| Compound | Space group | Method | Result |
|---|---|---|---|
| monoclinic ScMgPdSn | Pm, monoclinic | ML-r2SCAN meta-GGA | ρ(300 K) 33.0 μΩ-cm |
| orthorhombic Sr₈Pt₂Au₃(151) slab | Cmmm, orthorhombic | ML-r2SCAN+rVV10 | surface energy σ 0.57 J m-2 |